Estimates from a network trained on simulations:

Calculations on amorphous SiO2-MgO-Y2O3 (38.5 mol% MgO and 9.9 mol% Y2O3, balance SiO2) with ML-r²SCAN+rVV10 (remark: a learned potential made the glass) yield a volumetric mass density of 3.26 g/cm^3.

Calculations on Pd4Sn3Sr in Pnma, #62 with ML-r²SCAN+rVV10 yield a shear modulus of 29.5 GPa.

Calculations on TiBaF5 in C2/c, #15 with ML-r²SCAN+U yield a predicted Eg of 2.19 eV.

Calculations on Na and Zn on each other's sites in Ba6Na4ZnP6 in R-3m (charge: 0) with ML-r²SCAN+rVV10 yield a swap energy ΔE_swap for two nearby atoms of 1.11 eV.

Calculations on the (21-31) surface of Sc3Ni8Al in R3m with ML-r2SCAN meta-GGA yield a workfunction of 3.93 eV.

With ML-r²SCAN+rVV10, we obtain for CdY6Te6Se4 in C2/m, #12 a shear modulus of 22.9 GPa.

Calculations on Ce4Tc3Ge2As4 in Pmmm with ML-r²SCAN+rVV10 yield a compression modulus of 108 GPa.

Calculations on orthorhombic LiC(101)/cubic BP(110) with ML-r²SCAN+rVV10 with HSE06 band edges yield a valence band lineup (film measured from the substrate) of -2.23 eV.